# ML estimates for possibly hypothetical materials (not simulated directly)

Task: estimate the ML-DFT-r2SCAN result for OsNiY in Imma.
Answer: interband ε2 (5 eV) 8.15

Q: What does ML-DFT-r2SCAN give for Rh3MnSi2 in Imma?
A: The rms Fermi velocity is 4.36 ×10⁵ m/s.